ML estimates for possibly hypothetical materials (not simulated directly):

We ran ML-DFT-r2SCAN on Ca4Au3 (R-3m, #166) and found that its density of states at the Fermi level with spin-orbit coupling is 0.66 per eV per atom. We ran ML-DFT-r2SCAN on IrZnBi (I4/mmm, #139) and found that its imaginary part of the dielectric constant due to interband transitions at 0.75 eV is 45.6. When ScO (P6_3/mmc, #194) is calculated with ML-r2SCAN+rVV10, the width of the largest phonon bandgap is 21 cm^-1. When KAgBiCl5 (C2/c, #15) is calculated with ML-r2SCAN+SOC, the conduction-band spin splitting Δc is 0.0 meV. When Sr3Y4O9 (Fd-3m) is calculated with ML-DFT-r2SCAN, the elastic constant C44 is 50.9 GPa. We ran ML-HSE06+SOC on In0.3125Ga0.6875As0.4375P0.5625/AlAs0.5P0.4375Sb0.0625 on Au(110) and found that its estimated band gap of In0.3125Ga0.6875As0.4375P0.5625 is 0.472 eV. We ran ML-DFT-r2SCAN on FeAl7W12O48 (P1, #1) and found that its atomization energy per atom is 6.43 eV atom⁻¹. When RhNb3In6 (P6322) is calculated with ML-DFT-r2SCAN, the R at λ = 633 nm is 50.6 %.